# Properties predicted by machine learning for possibly hypothetical materials (not simulated directly)

Calculations on Ac2C3 (321) (I-43d) with ML-r²SCAN yield a surface energy of 0.8 J/m2.
Calculations on SnBi2PbBa4O12 (22-43) (R3) with ML-r²SCAN yield a surface energy of 0.8 J/m2.
With ML-r²SCAN, we obtain for Co13Pr3B2 (20-21) (P6/mmm) a surface energy of 1.8 J/m2.
Calculations on Bi2CaBa2 (10-10) (P-3m1) with ML-r2SCAN+rVV10 yield a surface energy of 0.5 J/m2.
Calculations on RhNi2Se4 (101) (P-1) with ML-r²SCAN yield a surface energy of 0.5 J/m2.
Calculations on Mn8LiN12 (11-21) (P-6m2) with ML-r²SCAN yield a surface energy of 1.1 J/m2.
With ML-r²SCAN, we obtain for V8Ni2S15 (010) (C2/c) a surface energy of 0.6 J/m2.
Calculations on ZnMg3S4 (210) (P-43m) with ML-r²SCAN yield a surface energy of 0.9 J/m2.
With ML-r²SCAN, we obtain for Rh3MgB2 (0001) (P6/mmm) a surface energy of 2.1 J/m2.
Calculations on SnAgBeLiSe4 (103) (I-42m) with ML-r²SCAN yield a surface energy of 0.5 J/m2.
Calculations on InPd6Ba2Ge (132) (C2/m) with ML-r²SCAN yield a surface energy of 0.9 J/m2.
With ML-r²SCAN, we obtain for the (111) surface of BiAuSc2O6 (Ibca) a surface energy of 0.7 J/m2.